Estimates, from a fitted model

Columns: ML-estimated fundamental band gap [eV]; ML-estimated volume per atom [Å³ per atom]; ML-estimated enthalpy of formation ΔH_f [eV per atom]; ML-estimated melting point T_m [kelvins]
BaSm2IrO6 0.67, 14.23, -2.8, 2006
BaSnHgSe4 2.21, 31.1, -1.0, 1106
Bi0.01Sn0.99O2 (space group P4_2/mnm) 3.77, 11.87, -2.0, 2234
CeTl1.84K0.16P2S7 2.37, 25.4, -0.9, 1083
Rb2Gd2As2S9 2.47, 26.5, -1.2, 1069
cadmium zirconate (CdZrO3) 4.31, 12.91, -2.8, 2092
Tl3Lu(PO4)2 4.11, 16.08, -2.3, 1213
Rb3NaZr3Zn3Se11 1.66, 27.7, -1.4, 1234